Machine-learning estimates, not calculations

At the estimated r2SCAN+rVV10 level, a film of Hf$_{3}$Al$_{3}$C$_{5}$ (0001) [P6$_{3}$/mmc] on Ca (110) [Fm-3m] shows a work of separation (WoS) of 1.71 J/m^2. At the estimated r2SCAN+rVV10 level, a film of MgO$_{2}$H$_{2}$ (0001) [P-3m1] on SnO (001) [P4/nmm] shows a work of separation (WoS) of 0.18 J/m^2. At the estimated r2SCAN+rVV10 level, P4/mmm NbIr(101) on R-3m KNdTe2(10-14) (remark: this method failed a lab check: work of separation) shows a work of separation (WoS) of 1.49 J/m^2. According to estimated r2SCAN+rVV10, a film of LaRh (111) [Cmcm] on PtGe$_{2}$ (010) [Pnnm] has a work of separation (WoS) of 2.54 J/m^2. According to estimated r2SCAN+rVV10, a film of BaBiO$_{3}$ (10-1) [C2/m] on SrBi$_{2}$O$_{4}$ (100) [C2/m] has a work of separation (WoS) of 0.52 J/m^2. According to estimated r2SCAN+rVV10, a film of Bi$_{2}$Ru$_{2}$O$_{7}$ (110) [Fd-3m] on LuRh$_{2}$ (110) [Fd-3m] has a work of separation (WoS) of 3.5 J/m^2. At the estimated r2SCAN+rVV10 level, a film of Sr$_{2}$Nb$_{5}$O$_{9}$ (001) [P4/mmm] on Pt$_{6}$Si$_{5}$ (001) [P2$_{1}$/m] shows a work of separation (WoS) of 1.7 J/m^2. At the estimated r2SCAN+rVV10 level, a film of BaF$_{2}$ (111) [Fm-3m] on BiFeO$_{3}$ (11-20) [R3c] shows a work of separation (WoS) of 0.8 J/m^2. At the estimated r2SCAN+rVV10 level, a film of Co$_{2}$FeAl (110) [Fm-3m] on Mo (111) [Im-3m] shows a work of separation (WoS) of 4.12 J/m^2. At the estimated r2SCAN+rVV10 level, a film of ZrTe$_{3}$ (001) [P2$_{1}$/m] on Ti$_{3}$AlC (100) [Pm-3m] shows a work of separation (WoS) of 1.58 J/m^2. According to estimated r2SCAN+rVV10, a film of SrHg (111) [Pm-3m] on LaSb (100) [Fm-3m] has a work of separation (WoS) of 1.09 J/m^2. According to estimated r2SCAN+rVV10, a film of Ta$_{2}$Se (001) [P4/nmm] on Ni$_{3}$N (0001) [P6$_{3}$22] has a work of separation (WoS) of 1.59 J/m^2. According to estimated r2SCAN+rVV10, a film of NdSe (100) [Fm-3m] on TiRu (100) [Pm-3m] has a work of separation (WoS) of 2.78 J/m^2. According to estimated r2SCAN+rVV10, P21/m HfTe3(001) on Fd-3m CoCr2O4(100) (remark: this method failed a lab check: work of separation) has a work of separation (WoS) of 0.43 J/m^2. According to estimated r2SCAN+rVV10, Fm-3m La(111) on F-43m BP(100) (remark: this method failed a lab check: work of separation) has a work of separation (WoS) of 3.27 J/m^2. According to estimated r2SCAN+rVV10, a film of Ir$_{3}$Ge$_{7}$ (110) [Im-3m] on Re (10-10) [P6$_{3}$/mmc] has a work of separation (WoS) of 3.69 J/m^2. At the estimated r2SCAN+rVV10 level, Fm-3m YH2(111) on Cmc21 MoP2(010) shows a work of separation (WoS) of 1.99 J/m^2. According to estimated r2SCAN+rVV10, a film of NdMg$_{2}$ (110) [Fd-3m] on Pb (111) [Fm-3m] has a work of separation (WoS) of 1.53 J/m^2. At the estimated r2SCAN+rVV10 level, P63/mmc ZrNi3(0001) on P63/mmc Co(0001) shows a work of separation (WoS) of 4.04 J/m^2. At the estimated r2SCAN+rVV10 level, a film of Ti$_{3}$O (0001) [P-31c] on BaF$_{2}$ (111) [Fm-3m] (remark: this method failed a lab check: work of separation) shows a work of separation (WoS) of 1.12 J/m^2. At the estimated r2SCAN+rVV10 level, Cmcm Nb2B3(010) on P63/mmc Tc(10-10) shows a work of separation (WoS) of 4.71 J/m^2. According to estimated r2SCAN+rVV10, Pm-3m TiRu(110) on P63mc CdSe(0001)A (remark: this method failed a lab check: work of separation) has a work of separation (WoS) of 1.93 J/m^2. At the estimated r2SCAN+rVV10 level, a film of WTe$_{2}$ (001) [Pmn2$_{1}$] on Co (10-10) [P6$_{3}$/mmc] shows a work of separation (WoS) of 1.13 J/m^2. According to estimated r2SCAN+rVV10, a film of ZrS$_{3}$ (001) [P2$_{1}$/m] on MgF$_{2}$ (110) [P4$_{2}$/mnm] has a work of separation (WoS) of 0.19 J/m^2.